ML estimates for possibly hypothetical materials (not first-principles results)

Compound	Method	Remark	Result
amorphous titanium yttrium oxynitride (Ti0.65Y0.35O1.153N0.448)	ML-r2SCAN+rVV10	a learned potential made the glass	density 4.54 g/cm3
amorphous Ge43Ta19Sn18Se20	ML-r2SCAN+rVV10	a learned potential made the glass	density 7.18 g/cm3
YGa in contact with AlN(10-10)	ML-r2SCAN with HSE06 band edges	this method failed a lab check	electron injection barrier 2.43 eV
1L-GaTe on a Ni(111) electrode	ML-r2SCAN+rVV10	-	work of adhesion W_adh for rigid separation 1.14 J/m²